Predictions of a model fitted to DFT (not calculations):

Sn15FeO16 (Cm) was studied in ML-DFT-r2SCAN, where its B0 equals 29 GPa.

Within ML-r2SCAN on a learned potential's paths, Si migration by the interstitial mechanism in La2NiSi2 (Cmcm) (path: the easiest) is found to have a migration energy barrier of 1.0 eV.

an AlN(101̄0)/SrCaSi(001) stack was studied in ML-r2SCAN+rVV10 (remark: this method failed a lab check), where its work of separation equals 1.5 J/m2.

Within ML-DFT-r2SCAN, a neutral missing Tl atom (VTl) in Tl₂Sb₂TeSe₂S (#2) (Tl-rich growth conditions) is found to have an E_f of 1.2 eV.